amorphous Sc0.5Er0.5O1.09N0.27 on 4H-SiC by ML-r2SCAN with hybrid band edges (remark: a learned potential made the glass; this method failed a lab check; 4f levels left out) -> CBO (Sc0.5Er0.5O1.09N0.27 relative to 4H-SiC) 0.11 eV
GaN/a-V0.6Ta0.4O2.5 interface by ML-r2SCAN with hybrid band edges (remark: a learned potential made the glass; this method failed a lab check) -> CBO (V0.6Ta0.4O2.5 relative to GaN) 0.72 eV